{"compound": "film of indium monoselenide (0001) (P-6m2) on cubic cadmium sulfide (111)B, fit 2", "method": "ML-r2SCAN+rVV10 with HSE06 band edges", "barrier height for holes going from InSe to CdS [eV]": -0.1}
{"compound": "film of calcium telluride (100) on gallium(II) sulfide (0001)", "method": "ML-r2SCAN+rVV10 with HSE06 band edges", "barrier height for holes going from CaTe to GaS [eV]": 1.5}
{"compound": "film of barium orthoplumbate (001) on arsenic triselenide (010)", "method": "ML-r2SCAN+rVV10 with HSE06 band edges", "barrier height for holes going from Ba2PbO4 to As2Se3 [eV]": -0.9}
{"compound": "film of beryllium sulfide (110) on platinum dioxide (110), fit 2", "method": "ML-r2SCAN+rVV10 with HSE06 band edges", "barrier height for holes going from BeS to PtO2 [eV]": 0.0}
{"compound": "film of barium hexafluorogermanate (10-10) on CsNdO2 (10-14) (R-3m)", "method": "ML-r2SCAN+rVV10 with HSE06 band edges", "remark": "4f levels left out", "barrier height for holes going from BaGeF6 to CsNdO2 [eV]": -5.5}
{"compound": "film of aluminum phosphide (110) on MgB9N (0001)", "method": "ML-r2SCAN+rVV10 with HSE06 band edges", "barrier height for holes going from AlP to MgB9N [eV]": -0.5}
{"compound": "Fm-3m Rb2SnCl6(100) on P-43m Cu3VSe4(110)", "method": "ML-r2SCAN+rVV10 with HSE06 band edges", "barrier height for holes going from Rb2SnCl6 to Cu3VSe4 [eV]": -2.8}
{"compound": "film of lithium zinc phosphide (110) on yttrium niobate (010)", "method": "ML-r2SCAN+rVV10 with HSE06 band edges", "barrier height for holes going from LiZnP to YNbO4 [eV]": 4.2}
{"compound": "film of germanium (110) on lanthanum scandate (001)", "method": "ML-r2SCAN+rVV10 with HSE06 band edges", "barrier height for holes going from Ge to LaScO3 [eV]": 3.9}
{"compound": "film of strontium pyroborate (100) on barium peroxide (001)", "method": "ML-r2SCAN+rVV10 with HSE06 band edges", "barrier height for holes going from Sr2B2O5 to BaO2 [eV]": -0.8}
{"compound": "film of polar orthorhombic zirconia (100) on BaMg2As2 (0001)", "method": "ML-r2SCAN+rVV10 with HSE06 band edges", "barrier height for holes going from ZrO2 to BaMg2As2 [eV]": -3.8}
{"compound": "P-3m1 La2O3(01-11) on P-3m1 ZrSe2(0001)", "method": "ML-r2SCAN+rVV10 with HSE06 band edges", "barrier height for holes going from La2O3 to ZrSe2 [eV]": -0.5}
{"compound": "film of Sr2ZnN2 (001) on Cu2CdSnTe4 (001)", "method": "ML-r2SCAN+rVV10 with HSE06 band edges", "barrier height for holes going from Sr2ZnN2 to Cu2CdSnTe4 [eV]": 0.1}
{"compound": "film of gadolinium oxide (110) on gallium arsenide (110)", "method": "ML-r2SCAN+rVV10 with HSE06 band edges", "remark": "4f levels left out", "barrier height for holes going from Gd2O3 to GaAs [eV]": -3.0}
{"compound": "film of lithium fluoride (100) on tetragonal lead titanate (100)", "method": "ML-r2SCAN+rVV10 with HSE06 band edges", "barrier height for holes going from LiF to PbTiO3 [eV]": -3.8}
{"compound": "film of potassium zinc fluoride (110) on gallium arsenide (100), fit 2", "method": "ML-r2SCAN+rVV10 with HSE06 band edges", "barrier height for holes going from KZnF3 to GaAs [eV]": -4.5}
{"compound": "Pbcm CaNb2O4(010) on P63mc BeO(0001)B, fit 2", "method": "ML-r2SCAN+rVV10 with HSE06 band edges", "barrier height for holes going from CaNb2O4 to BeO [eV]": 5.5}
{"compound": "C2/m MgV2O6(001) on R-3m NaTlO2(10-14)", "method": "ML-r2SCAN+rVV10 with HSE06 band edges", "barrier height for holes going from MgV2O6 to NaTlO2 [eV]": -0.5}
{"compound": "film of yttrium pyrogermanate (100) on aluminum arsenide (110)", "method": "ML-r2SCAN+rVV10 with HSE06 band edges", "barrier height for holes going from Y2Ge2O7 to AlAs [eV]": -3.5}
{"compound": "film of silicon carbide (110) (F-43m) on strontium sulfide (100)", "method": "ML-r2SCAN+rVV10 with HSE06 band edges", "barrier height for holes going from SiC to SrS [eV]": 0.6}
{"compound": "P4/nmm CaHBr(001) on Pnma Sb2S3(101), fit 2", "method": "ML-r2SCAN+rVV10 with HSE06 band edges", "barrier height for holes going from CaHBr to Sb2S3 [eV]": -1.1}
{"compound": "film of Rb2PtS2 (011) on lithium hydride (100)", "method": "ML-r2SCAN+rVV10 with HSE06 band edges", "barrier height for holes going from Rb2PtS2 to LiH [eV]": 0.7}
{"compound": "P-3m1 Pr2O2Se(0001) on F-43m GaSb(110)", "method": "ML-r2SCAN+rVV10 with HSE06 band edges", "remark": "4f levels left out", "barrier height for holes going from Pr2O2Se to GaSb [eV]": -1.4}
{"compound": "film of scandium nitride (100) on zinc oxide (11-20)", "method": "ML-r2SCAN+rVV10 with HSE06 band edges", "barrier height for holes going from ScN to ZnO [eV]": 1.8}
{"compound": "film of tetragonal barium titanate (100) on Y6WO12 (01-12), fit 2", "method": "ML-r2SCAN+rVV10 with HSE06 band edges", "barrier height for holes going from BaTiO3 to Y6WO12 [eV]": 0.2}
{"compound": "film of t-ZrO2 (100) on barium calcium tungstate (001)", "method": "ML-r2SCAN+rVV10 with HSE06 band edges", "barrier height for holes going from ZrO2 to Ba2CaWO6 [eV]": -0.1}
{"compound": "F-43m CdS(110) on P42/nmc Zn3P2(100), fit 2", "method": "ML-r2SCAN+rVV10 with HSE06 band edges", "barrier height for holes going from CdS to Zn3P2 [eV]": -1.5}
{"compound": "F-43m ErAuSn(110) on P4/nmm LaOF(100), fit 2", "method": "ML-r2SCAN+rVV10 with HSE06 band edges", "remark": "4f levels left out", "barrier height for holes going from ErAuSn to LaOF [eV]": 4.4}
{"compound": "film of YCuS2 (100) on barium antimonate (11-20)", "method": "ML-r2SCAN+rVV10 with HSE06 band edges", "barrier height for holes going from YCuS2 to BaSb2O6 [eV]": 3.3}
{"compound": "film of SiGe (110) on Ca4As2O (001), fit 2", "method": "ML-r2SCAN+rVV10 with HSE06 band edges", "barrier height for holes going from SiGe to Ca4As2O [eV]": 0.8}
{"compound": "film of KAs (010) on lanthanum oxyfluoride (100), fit 2", "method": "ML-r2SCAN+rVV10 with HSE06 band edges", "barrier height for holes going from KAs to LaOF [eV]": 3.5}
{"compound": "film of erbium oxyselenide (0001) on titanium dioxide (100) (P4_2/mnm)", "method": "ML-r2SCAN+rVV10 with HSE06 band edges", "remark": "4f levels left out", "barrier height for holes going from Er2O2Se to TiO2 [eV]": 2.3}